Machine-learning estimates, not calculations

ML-predicted HSE06 gives the (Ag<sub>Si</sub>–F<sub>i</sub>) defect complex in c-Si (remark: shallow levels aren't counted) a transition level above valence band (+1/0) of 0.44 eV.
estimated r2SCAN predicts that vacancy-mediated indium diffusion on the carbon sublattice in 3C-SiC (q=0) has a migration barrier of 6.34 eV.
estimated HSE06 predicts that the (Ca<sub>Hf</sub>–Li<sub>Hf</sub>) defect complex in m-HfO<sub>2</sub> (remark: shallow levels aren't counted) has a transition level below conduction band (-1/-2) of 4.11 eV.
ML-HSE06 gives the (B<sub>Ga</sub>–Cl<sub>O</sub>) defect complex in monoclinic Ga<sub>2</sub>O<sub>3</sub> a binding energy (positive if they attract) (Fermi level at the host's own trapped hole's level) of 0.5 eV.
estimated HSE06 predicts that Ga on Al's site next to Re on Al's site in alpha-Al2O3 (space group R-3c) (remark: shallow levels aren't counted) has a transition level above valence band (-1/-2) of 7.11 eV.
surrogate HSE06 predicts that As on O's site next to interstitial Co in bixbyite In2O3 (space group Ia-3) (remark: shallow levels aren't counted) has a transition level above valence band (+5/+4) of 0.89 eV.
estimated HSE06 predicts that the (C<sub>N</sub>–F<sub>N</sub>) defect complex in wurtzite GaN (space group P6<sub>3</sub>mc, No. 186) (remark: shallow levels aren't counted) has a transition level below conduction band (+1/-1) of 0.17 eV.
ML-predicted r2SCAN predicts that vacancy-mediated cadmium diffusion on the boron sublattice in zinc-blende BAs (q=-4) has a migration barrier of 3.86 eV.
ML-estimated r2SCAN predicts that iron interstitial migration in anatase TiO<sub>2</sub> (q=+2) has a migration barrier of 0.79 eV.
surrogate HSE06 predicts that the (B<sub>Al</sub>–O<sub>N</sub>) defect complex in wurtzite AlN (space group P6<sub>3</sub>mc, No. 186) has a binding energy (positive if they attract) (between neutral defects) of 0.9 eV.
estimated HSE06 predicts that the (Se<sub>O</sub>–K<sub>i</sub>) defect complex in alpha-quartz SiO<sub>2</sub> (space group P3<sub>2</sub>21, No. 154) (remark: shallow levels aren't counted) has a transition level above valence band (+1/-1) of 6.15 eV.
ML-HSE06 predicts that the (P<sub>As</sub>–Ti<sub>Ga</sub>) defect complex in cubic GaAs (remark: shallow levels aren't counted) has a transition level above valence band (+1/0) of 0.59 eV.
estimated r2SCAN gives phosphorus interstitial migration in α-quartz GeO<sub>2</sub> (q=+1) a migration barrier of 1.37 eV.
ML-HSE06 gives Se on S's site next to Y on W's site in 2H-WS2 (space group P63/mmc) a binding energy (positive if they attract) (between neutral defects) of 0.12 eV.
ML-predicted HSE06 gives the complex formed by a chromium interstitial and a vanadium interstitial in hexagonal La<sub>2</sub>O<sub>3</sub> (remark: shallow levels aren't counted) a transition level above valence band (+2/+1) of 3.4 eV.
estimated HSE06 predicts that the (La<sub>Hf</sub>–W<sub>Zr</sub>) defect complex in HfZrO<sub>4</sub> (space group Pc, No. 7) (long-range-ordered alloy) (remark: shallow levels aren't counted) has a transition level above valence band (-4/-5) of 5.48 eV.
ML-predicted HSE06 gives vacancy-mediated tellurium diffusion on the nitrogen sublattice in β-Si<sub>3</sub>N<sub>4</sub> (q=0) a migration barrier of 5.22 eV.
ML-estimated HSE06 gives the (Be<sub>Ce</sub>–K<sub>Ce</sub>) defect complex in cubic CeO<sub>2</sub> (remark: shallow levels aren't counted) a transition level above valence band (-3/-4) of 1.92 eV.
ML-HSE06 gives the (Ga<sub>Sb</sub>–Mg<sub>Ga</sub>) defect complex in GaSb-I a binding energy (positive if they attract) (Ga_Sb(0) + Mg_Ga(-1) → Ga_Sb–Mg_Ga(-1)) of 0.39 eV.